Output of a DFT surrogate for possibly hypothetical materials (not simulated directly)

With ML-DFT-r2SCAN, we obtain for the a-SiO2/a-HfO2 interface with Si–Tb oxide interlayer (cation ratio 75:25) (remark: a learned potential made the glass; this method failed a lab check; the HfO2 is largely crystalline) a threshold voltage shift of -0.21 V.

With ML-DFT-r2SCAN, we obtain for the a-SiO2/a-HfO2 interface with Pm–Y oxide interlayer (cation ratio 75:25) (remark: a learned potential made the glass; this method failed a lab check; the HfO2 is largely crystalline) a threshold voltage shift of -0.52 V.

With ML-DFT-r2SCAN, we obtain for the a-SiO2/a-HfO2 interface with La–Ti oxide interlayer (cation ratio 50:50) (remark: a learned potential made the glass; this method failed a lab check; the HfO2 is largely crystalline) a threshold voltage shift of -0.35 V.

With ML-DFT-r2SCAN, we obtain for the a-SiO2/a-HfO2 interface with Mg–Eu oxide interlayer (cation ratio 75:25) (remark: a learned potential made the glass; this method failed a lab check; the HfO2 is largely crystalline) a threshold voltage shift of -0.37 V.

With ML-DFT-r2SCAN, we obtain for the a-SiO2/a-HfO2 interface with Li–Ga oxide interlayer (cation ratio 75:25) (remark: a learned potential made the glass; this method failed a lab check; the HfO2 is largely crystalline) a threshold voltage shift of -0.70 V.

With ML-DFT-r2SCAN, we obtain for the a-SiO2/a-HfO2 interface with Ga–Pb oxide interlayer (cation ratio 75:25) (remark: a learned potential made the glass; this method failed a lab check; the HfO2 is largely crystalline) a threshold voltage shift of -0.27 V.

Calculations on amorphous SiO2/HfO2 with an oxide layer of 75% Tl and 25% P with ML-DFT-r2SCAN (remark: a learned potential made the glass; this method failed a lab check; the HfO2 is largely crystalline) yield a threshold voltage shift of -1.10 V.

With ML-DFT-r2SCAN, we obtain for the a-SiO2/a-HfO2 interface with Sn–Zr oxide interlayer (cation ratio 75:25) (remark: a learned potential made the glass; this method failed a lab check; the HfO2 is largely crystalline) a threshold voltage shift of -0.06 V.